All values below are estimates from a machine-learned model of what the named method would give, not calculations or measurements. Some random noise has been added.

For the defect in diamond cubic Si (Fd$\bar{3}$m, cubic) made by adding the Cr interstitial to a single Sn3V defect, the estimated HSE06 interstitial detachment energy (cost of moving the added interstitial far from the cluster, all species neutral) is 1.9 eV.
Estimated r2SCAN segregation energy (minimum dopant energy over interface sites minus its energy within the semiconductor) for the VRh (relaxed from COD 1523175)/Si(100) heterointerface hosting an interstitial Pd atom (remark: an idealized interface): -1.5 eV.
Evaluating the attachment energy (one extra neutral interstitial joining a neutral cluster, positive if bound) for interstitial Li attached to the dopant-decorated vacancy Zn2V in diamond cubic Si (Fd-3m) with estimated HSE06 gives 2.0 eV.
The complex binding energy (energy released on pairing) for neutral pair from neutral constituents that estimated HSE06 assigns to a vacancy of O next to S on O's site in HfO2 (Pca21) is 0.63 eV.
Entry for NiAl(110) in contact with WSi-terminated W$_5$Si$_3$(110) across an interface containing a sheet density of 1.3e15 S atoms per cm² (remark: not checked against measurements): estimated r2SCAN relaxed work of separation (impurity left on the energetically preferred surface) = 1.7 J/m2.
Going by estimated HSE06, the binding energy (positive if they attract) (between neutral defects) for the tantalum–fluorine complex (Ta$_{i}$–F$_{i}$) in InP should be about 1.29 eV.
Evaluating the binding energy Eb (energy cost of separating the pair) for neutral defects for bismuth replacing sulfur neighboring germanium replacing molybdenum in molybdenite (MoS₂) (No. 194) with estimated HSE06 gives 0.9 eV.
For an overlayer of CoAl(110) on baddeleyite-structured ZrO$_2$(-111) with F at a coverage of 3/4 ML at the buried interface (remark: this method failed a lab check: a work of adhesion's change between two substrates), the work of adhesion (energy per area to part the interface into relaxed surfaces, leaving the impurity where the energy is lower) expected from estimated r2SCAN+rVV10 is about 0.8 J/m2.
The entry for diamond cubic elemental silicon (Fd$\bar{3}$m) containing Co at an interstitial site attached to a vacancy whose nearest neighbours include four Te (remark: all defects neutral) records the estimated HSE06 incremental interstitial binding energy as about 0.8 eV.
Method: estimated HSE06; property: binding energy Eb for neutral pair from neutral constituents (> 0 is attractive); structure: the Te-H pair (Te(O)–H(i)) in C-type Y2O3; value: 0.1 eV.
With the estimated HSE06 functional, the complex binding energy (neutral defects, positive means attraction) for a substitutional O impurity adjacent to a substitutional Fe impurity in α-Ge works out to about 1.6 eV.
We report the estimated HSE06 binding energy (energy released when two neutral defects form a neutral pair) for the first-neighbour pair formed by the Li adatom and N at a site normally held by Mo in single-layer MoTe$_2$ as 2.5 eV.
